Crystal	Symmetry	Case	Method	Remark	Result
Al4NiCo3	P4/mmm	-	ML-r2SCAN meta-GGA	-	intraband plasma frequency 4.22 eV
non-crystalline hafnium strontium silicon oxynitride (Sr/(Hf+Sr+Si) = 0.19, Si/(Hf+Sr+Si) = 0.03, N/(N+O) = 0.84)	-	-	ML-r2SCAN+rVV10	a learned potential made the glass	density 8.79 g cm⁻³
crystalline ZrC on amorphous ZrO2	-	-	ML-r2SCAN meta-GGA	a learned potential made the glass	unrelaxed W_sep 2.08 J/m2
In0.9375Al0.0625As0.6875Sb0.3125–AlGaSb (Al content 18.75%) heterointerface, (001) orientation, at the in-plane lattice constant of InAs	-	-	ML-HSE06 + SOC	this method failed a lab check	valence-band edge of In0.9375Al0.0625As0.6875Sb0.3125 above that of Al0.1875Ga0.8125Sb -0.20 eV
CuAu(101) bonded to AlN(11−20)	-	-	ML-r2SCAN+rVV10 with HSE06 band edges	-	n-type SBH 3.21 eV
yttrium sesquiselenide (Y2Se3)	Imma	Ti replacing Y	ML-HSE06 hybrid DFT	further charges may be stable	acceptor ionization energy (-1/0) 1.72 eV
Ti2Pd3 on GaAs(110)	-	-	ML-r2SCAN meta-GGA	-	specific interface energy γi 0.45 J/m2
InSc3Li4Se8	R32	-	ML-r2SCAN meta-GGA	-	conduction-band effective mass 0.59 mₑ
P2TeSe6	R3	-	ML-r2SCAN+rVV10	-	bulk modulus K 19.6 GPa
Ni2Si on GaN(000-1)	-	-	ML-r2SCAN with HSE06 band edges	this method failed a lab check	n-type SBH 0.82 eV
Tm4Ba3O9	R32	-	ML-HSE06 hybrid DFT	-	ε∞ 3.71
I4/mmm Ba4As2O(101) on P-3m1 MgO2H2(0001)	-	-	ML-r2SCAN+rVV10 with HSE06 band edges	-	valence-band edge of Ba4As2O above that of MgO2H2 4.09 eV
HfSr/a-HfSiO4 gate stack	-	-	ML-r2SCAN meta-GGA	a learned potential made the glass; this method failed a lab check	WF_eff 3.65 eV
AgMg(110) on NaTaO3(001) (orthorhombic perovskite structure)	-	-	ML-r2SCAN+rVV10	this method failed a lab check	interfacial work of separation 1.02 J/m2
SnCdNi6	Fm-3m	-	ML-r2SCAN meta-GGA	-	ρ(300 K) 15.7 μΩ cm
Zn2IrRh	Fm-3m	-	ML-PBEsol + SOC	-	ρ(300 K) 5.4 μΩ cm